Rough figures, taken from calculations and perturbed at random

Calculations on the first-neighbour pair formed by Sc on the Hf sublattice and Ta substituting for Hf in HfO2 (Pca21) with approximate HSE06 (remark: some electrons of Sc_Hf–Ta_Hf(-5) may be the host's own; Sc_Hf–Ta_Hf(-5) may not be converged; some electrons of Sc_Hf–Ta_Hf(-6) may be the host's own; Sc_Hf–Ta_Hf(-6) may not be converged) yield a transition level above valence band (-5/-6) of 5.92 eV.

With approximate HSE06, we obtain for the Ga_Si-Hf_Si pair in α-quartz SiO2 (P3221) (remark: Ga_Si–Hf_Si(0) has rearranged away from the named sites) a binding energy of the 0 complex of 0.26 eV.

With approximate HSE06, we obtain for La on Hf's site next to Ta on Hf's site in Hf0.5Zr0.5O2 in hafnia's polar orthorhombic form, with Hf and Zr in alternate (001) planes (remark: some electrons of La_Hf–Ta_Hf(-4) may be the host's own; some electrons of Ta_Hf(-3) may be the host's own) a fixed-charge binding energy for La_Hf(-1) + Ta_Hf(-3) → La_Hf–Ta_Hf(-4) of -0.11 eV.

With approximate HSE06, we obtain for a Ga vacancy in zinc-blende GaAs (F-43m) (remark: v_Ga can rearrange into a lower defect) a position of the -1/-2 level above the VBM of 0.97 eV.

With approximate r2SCAN, we obtain for F in interstitial configuration with charge -1 in hexagonal La2O3 a long-range migration barrier (within the (0 0 1) plane) of 1.35 eV.

With approximate HSE06, we obtain for a nearest-neighbor pair of Zn replacing an Al atom and Zn on the Al site in α-Al2O3 a binding energy associated with Zn_Al(0) + Zn_Al(+1) → Zn_Al–Zn_Al(+1) of 0.01 eV.

With approximate HSE06, we obtain for substitutional F on the O sublattice next to an O atom at an interstitial site in β-Ga2O3 (remark: the host may rearrange around F_O–O_i(+1)) a binding energy (positive if they attract) (F_O(+1) + O_i(0) → F_O–O_i(+1)) of -0.04 eV.

Calculations on Hf at a site normally held by Al and the V_N defect side by side in wurtzite AlN with approximate HSE06 yield a +1/0 level, VBM-referenced of 3.45 eV.

Calculations on N at a C site next to the Si vacancy in 4H-SiC with approximate HSE06 (remark: N_C–v_Si can rearrange into a lower defect; v_Si can rearrange into a lower defect) yield a binding energy for N_C(+1) + v_Si(-2) → N_C–v_Si(-1) of 2.57 eV.

Calculations on Zn on Ga's site next to Zn on Ga's site in InGaZnO4 (P2/m) (an ordered alloy) with approximate HSE06 yield a binding energy of the +1 complex of -0.1 eV.

Calculations on Sn on Si's site next to interstitial H in diamond cubic Si (Fd-3m) with approximate HSE06 yield a binding energy of the complex formed via Sn_Si(0) + H_i(+1) → Sn_Si–H_i(+1) of -0.41 eV.

Calculations on a complex of hafnium on the yttrium site and a hafnium atom occupying an yttrium site in bixbyite Y2O3 with approximate HSE06 yield a binding energy (attraction positive) for Hf_Y(0) + Hf_Y(+1) → Hf_Y–Hf_Y(+1) of -0.25 eV.